Machine-learning estimates, not calculations

ML-predicted HSE06 hybrid DFT gives interstitial Cd (Cdᵢ) diffusion in monoclinic hafnium oxide (P2₁/c) (q = 0) a migration barrier of 2.17 eV. estimated HSE06 hybrid DFT predicts that Zr substituting for Ga next to C substituting for N (Zr_Ga–C_N) in wurtzite gallium nitride has a binding energy (positive if they attract) (C_N(0) + Zr_Ga(+1) → C_N–Zr_Ga(+1)) of 0.04 eV. surrogate r2SCAN meta-GGA predicts that interstitial Ta (Taᵢ) diffusion in wurtzite aluminum nitride (P6₃mc) (q = 0) has a migration barrier of 1.7 eV. surrogate HSE06 hybrid DFT gives Sb substituting for C next to N substituting for C (Sb_C–N_C) in 4H-silicon carbide a binding energy (positive if they attract) (N_C(+1) + Sb_C(+1) + e⁻ → N_C–Sb_C(+1)) of 0.18 eV. ML-HSE06 hybrid DFT predicts that a N interstitial next to the Ce self-interstitial (Nᵢ–Ceᵢ) in cubic ceria has a binding energy (positive if they attract) (Ce_i(+3) + N_i(+1) → Ce_i–N_i(+4)) of 0.22 eV. surrogate HSE06 hybrid DFT gives Cl on As's site next to Sr on Ga's site in zinc-blende GaAs (F-43m) a binding energy (positive if they attract) (Fermi level at mid-gap) of 1.4 eV. ML-estimated HSE06 hybrid DFT predicts that F substituting for O next to C substituting for O (F_O–C_O) in rutile tin dioxide (remark: shallow levels aren't counted) has a transition level above valence band (+7/+5) of 0.83 eV. surrogate HSE06 hybrid DFT predicts that Zn substituting for Zr next to Ge substituting for Zr (Zn_Zr–Ge_Zr) in zircon (ZrSiO₄) (remark: shallow levels aren't counted) has a transition level above valence band (-1/-2) of 1.32 eV. surrogate HSE06 hybrid DFT predicts that Ta substituting for In next to P substituting for Ga (Ta_In–P_Ga) in CuAu-I ordered InGaAs₂ (ordered mixed crystal) has a binding energy (positive if they attract) (P_Ga(0) + Ta_In(0) → P_Ga–Ta_In(0)) of 0.28 eV. surrogate HSE06 hybrid DFT gives a F interstitial next to Ti substituting for La (Fᵢ–Ti_La) in hexagonal lanthanum oxide (P-3m1) a binding energy (positive if they attract) (Ti_La(-1) + F_i(-1) → Ti_La–F_i(-2)) of 0.28 eV. estimated HSE06 hybrid DFT gives Si on B's site next to Sn on B's site in h-BN (P63/mmc) a binding energy (positive if they attract) (Si_B(+1) + Sn_B(+1) → Si_B–Sn_B(+2)) of -0.82 eV. surrogate HSE06 hybrid DFT gives a Cu interstitial next to As substituting for O (Cuᵢ–As_O) in α-alumina (R-3c) a binding energy (positive if they attract) (between neutral defects) of 5.29 eV. surrogate HSE06 hybrid DFT predicts that Cl substituting for O next to Al substituting for Si (Cl_O–Al_Si) in zircon-type hafnium silicate has a binding energy (positive if they attract) (Al_Si(+1) + Cl_O(+2) → Al_Si–Cl_O(+3)) of 1.21 eV. ML-HSE06 hybrid DFT predicts that B on C's site next to Sb on C's site in C (Fd-3m) has a binding energy (positive if they attract) (Fermi level at mid-gap) of 0.92 eV. ML-estimated HSE06 hybrid DFT gives a Se monovacancy next to Ti substituting for Zn (V_Se–Ti_Zn) in zinc-blende ZnSe (F-43m) a binding energy (positive if they attract) (Fermi level at the valence band's top) of -2.15 eV. estimated HSE06 hybrid DFT predicts that Nb substituting for Ge next to As substituting for Ge (Nb_Ge–As_Ge) in rutile germanium dioxide (remark: shallow levels aren't counted) has a transition level above valence band (+2/0) of 3 eV. estimated HSE06 hybrid DFT gives Nb substituting for Zr next to Cl substituting for O (Nb_Zr–Cl_O) in monoclinic zirconia a binding energy (positive if they attract) (Fermi level at mid-gap) of -0.09 eV. ML-HSE06 hybrid DFT gives a H interstitial next to Ti substituting for Zr (Hᵢ–Ti_Zr) in HZO (Pc) (ordered mixed crystal) a binding energy (positive if they attract) (Ti_Zr(0) + H_i(+1) → Ti_Zr–H_i(+1)) of 0.17 eV. estimated HSE06 hybrid DFT gives Sc substituting for Ga next to Br substituting for Sb (Sc_Ga–Br_Sb) in gallium antimonide-I (remark: shallow levels aren't counted) a transition level above valence band (+1/0) of 0.41 eV. ML-estimated HSE06 hybrid DFT predicts that Y substituting for Mo next to Si substituting for S (Y_Mo–Si_S) in 2H-molybdenum disulfide (remark: shallow levels aren't counted) has a transition level below conduction band (0/-1) of 1 eV. surrogate r2SCAN meta-GGA predicts that the Sc–vacancy pair moving on the Cd sublattice in zinc-blende cadmium telluride (F-43m) (q = -1) has a migration barrier of 1.22 eV. ML-HSE06 hybrid DFT predicts that Zn substituting for In next to Mn substituting for In (Zn_In–Mn_In) in bixbyite indium oxide (remark: shallow levels aren't counted) has a transition level above valence band (+2/+1) of 0.23 eV. surrogate HSE06 hybrid DFT gives Sr substituting for Si next to C substituting for N (Sr_Si–C_N) in β-silicon nitride (remark: shallow levels aren't counted) a transition level above valence band (+1/0) of 1.55 eV. ML-estimated HSE06 hybrid DFT predicts that a vanadium interstitial next to Ge substituting for Ga in β-gallium oxide (C2/m) (remark: shallow levels aren't counted) has a transition level above valence band (+4/+3) of 1.67 eV. ML-estimated HSE06 hybrid DFT predicts that a Li interstitial next to a F interstitial (Liᵢ–Fᵢ) in germanium-I has a binding energy (positive if they attract) (F_i(-1) + Li_i(+1) → F_i–Li_i(0)) of 0.55 eV. surrogate HSE06 hybrid DFT gives a H interstitial next to a Co interstitial (Hᵢ–Coᵢ) in diamond cubic silicon a binding energy (positive if they attract) (between neutral defects) of 1.71 eV. ML-estimated HSE06 hybrid DFT predicts that P substituting for Y next to Cd substituting for Y (P_Y–Cd_Y) in C-type yttrium oxide (remark: shallow levels aren't counted) has a transition level above valence band (+2/+1) of 0.76 eV. ML-estimated HSE06 hybrid DFT predicts that the C–vacancy pair moving on the Be sublattice in wurtzite beryllium oxide (P6₃mc) (q = 0) has a migration barrier of 2.6 eV. ML-HSE06 hybrid DFT predicts that Sn substituting for Al next to B substituting for Al (Sn_Al–B_Al) in zinc-blende aluminum arsenide (F-43m) has a binding energy (positive if they attract) (B_Al(0) + Sn_Al(+1) → B_Al–Sn_Al(+1)) of 0.07 eV. estimated r2SCAN meta-GGA predicts that interstitial Ti (Tiᵢ) diffusion in zinc-blende ZnS (F-43m) (q = +2) has a migration barrier of 1.26 eV. ML-HSE06 hybrid DFT gives Nb substituting for Si next to Be substituting for Si (Nb_Si–Be_Si) in α-quartz silica (remark: shallow levels aren't counted) a transition level above valence band (+1/0) of 1.26 eV. estimated HSE06 hybrid DFT gives P substituting for Zn next to an O-on-Zn antisite (P_Zn–O_Zn) in wurtzite zinc oxide a binding energy (positive if they attract) (O_Zn(-1) + P_Zn(+3) → O_Zn–P_Zn(+2)) of 2.61 eV.